# Neural-network predictions (not simulated directly)

ScNbO4(110)/InSe(0001) (P63/mmc) stack
functional: ML-r2SCAN+rVV10 with HSE06 band edges
valence band offset E_v(ScNbO4) − E_v(InSe): -2.42 eV